# Estimates from a network trained on simulations for materials that may not exist (not simulated directly)

| crystal | space group | theory | mean electron mass [electron masses] |
|---|---|---|---|
| CaAsO₂Cl | P2₁/m, no. 11 | ML-r²SCAN | 1.03 |
| GaSiSnBO₇ | C2/c, no. 15 | ML-HSE06 with spin-orbit coupling where it matters, over all directions | 0.42 |
| C₇H₁₄Br₂O₃ | Pmn2₁, no. 31 | ML-r²SCAN | 4.3 |
| C10H8N8S | C2/c | ML-r2SCAN+rVV10 | 6.8 |
| AgBaAsS₃ | C2/m, no. 12 | ML-r2SCAN+rVV10 | 0.57 |
| Fe₃Nd₃Te₂S₃O₁₇ | C2/m, no. 12 | ML-r2SCAN+U | 5.7 |
| GeO₄F₂ | Pca2₁, no. 29 | ML-r2SCAN+rVV10 | 3.6 |
| In₂Zn₃BaO₇ | P6₃mc, no. 186 | ML-r²SCAN | 0.250 |
| Rb2NaHgF6 | I4/mmm | ML-r²SCAN | 7.7 |
| C₇H₁₁O₁₅S₂Dy₃ | P-1, no. 2 | ML-r2SCAN+rVV10 | 9.2 |
| Mn₁₂Cs₂FrCl₂₇ | P2₁, no. 4 | ML-r2SCAN+U+rVV10 | 10.5 |
| MgZn₃Se₄ | R3m, no. 160 | ML-r²SCAN | 0.153 |